ML-r²SCAN with hybrid band edges predicts that the a-Er0.7Ga0.3O1.29N0.14/monolayer MoSe2 interface (remark: a learned potential made the glass; this method failed a lab check; 4f levels left out) has an electron barrier of 2.29 eV.
ML-hybrid DFT (HSE06) gives Dy(K) in beta-KBH4 (remark: further charges may be stable; 4f levels left out) a transition level above valence band (0/-1) of 7.49 eV.
ML-DFT (r2SCAN) gives tetragonal Ba3In2O6 (I4/mmm) a mean linear thermal expansion at 300 K of 12.7 ppm/K.
ML-r²SCAN+rVV10 gives 2L-(IO)2SeO4 (remark: this method failed a lab check) a work of separation of 0.385 J/m².
ML-r²SCAN with HSE06 band edges gives V(Ge) in tetragonal CaGeP2 (I-42d) (in the growth that favours it most) (remark: further charges may be stable) a formation energy with Fermi level in mid gap of 1.51 eV.
ML-hybrid DFT (HSE06) predicts that cubic Pd2PtRh3O12 (P-43m) has an estimated band gap of 0.00 eV.
ML-r²SCAN+rVV10 predicts that triclinic C14H14IN3O2 (P-1) has a bulk modulus of 12.6 GPa.
ML-r²SCAN+rVV10 gives orthorhombic Cs2Zn3Te4 (Pbcn) a bulk modulus of 23.9 GPa.
ML-hybrid DFT (HSE06) gives Cr(Zr) in tetragonal Pb4ZrTi3O12 (I4mm) (remark: further charges may be stable) a transition level above valence band (0/-1) of 0.87 eV.
ML-DFT (r2SCAN) predicts that orthorhombic Ta3N4 (Pnma) has a shear modulus of 177 GPa.
ML-hybrid DFT (HSE06) predicts that orthorhombic Fr2ZrTl2PbCl12 (Amm2) has an estimated band gap of 3.84 eV.
ML-HSE06+SOC gives Al0.125Ga0.875Sb/In0.9375Al0.0625P0.6875Sb0.3125, (001) orientation, at the in-plane lattice constant of GaSb (remark: this method failed a lab check) an electron barrier from the first layer into the second of -0.50 eV.
ML-DFT (r2SCAN) gives monoclinic Cu2Fe2Ir2AlB2 (Cm) a shear modulus of 78 GPa.
ML-DFT (r2SCAN) gives a NiP contact on Ge(100) an interface energy of 1.09 J/m².
ML-r²SCAN+rVV10 gives the (0001) surface plane of hexagonal AuSbS2 (P63/mmc) an ionization potential of 5.33 eV.
ML-hybrid DFT (HSE06) gives rhombohedral B53O (R3m) an estimated band gap of 0.00 eV.
ML-DFT (r2SCAN) gives amorphous Hf54Nb46 oxynitride with 41% N (remark: a learned potential made the glass) a static dielectric constant of 26.9.
ML-HSE06 on a learned potential's paths predicts that O migration by the vacancy mechanism in SrNb2O6 (Pbam) (charge: -2, path: the easiest) has a migration barrier of 0.55 eV.
ML-DFT (r2SCAN) predicts that the (112) surface plane of tetragonal MgCr3Se4 (I4/mmm) has a surface energy of 0.53 J/m2.
ML-DFT (r2SCAN) gives trigonal AgAcSbH (P3m1) an estimated band gap of 0.97 eV.
ML-r²SCAN+rVV10 predicts that the MoSi2(110)/monolayer SnS2 contact has a unrelaxed work of separation of 2.64 J/m².
ML-r²SCAN+rVV10 predicts that the cubic ThRh3(100)/cubic ScAl3(111) interface (remark: this method failed a lab check) has a work of separation of 5.35 J/m².
ML-DFT (r2SCAN) gives cubic BeWO4 (P213) (remark: without LO-TO splitting) a highest zone-center phonon of 1126 cm-1.
ML-r²SCAN+rVV10 gives non-crystalline P–N (69 at.% P and 31 at.% N, 2.123 g/cm3) (remark: a learned potential made the glass) a formation energy of -0.14 eV/atom.
ML-DFT (r2SCAN) gives zinc in aluminum at 500 K a free energy of segregation to grain boundaries of -0.16 eV.
ML-r²SCAN+rVV10 gives orthorhombic ordered Cd0.5Zn0.5S (Pmn21) (temperature: 300) a mean lattice thermal conductivity with one isotope of each element at 300 K by the Boltzmann equation in r2SCAN of 9.7 W/(m K).
ML-r²SCAN+rVV10 with HSE06 band edges gives TiAl(101) on top of PbWO4(101) an electron barrier of 1.24 eV.
ML-DFT (r2SCAN) predicts that orthorhombic NbFeB (Pnma) has a resistivity at 300 K of 44.3 μΩ cm.
ML-DFT (r2SCAN) predicts that ZnTiO3 (Cmc21) has a shear modulus of 68 GPa.
ML-DFT (r2SCAN) predicts that InAsSe (Pnma) has an electron effective mass of 0.197 m_e.
ML-DFT (r2SCAN) predicts that an isolated Co solute atom in tetragonal In (I41/amd) has a heat of solution from its element of 1.46 eV.
ML-r²SCAN+rVV10 predicts that amorphous Mo46Hf32Zr16W6 oxide (remark: a learned potential made the glass) has a density of 6.08 g/cm³.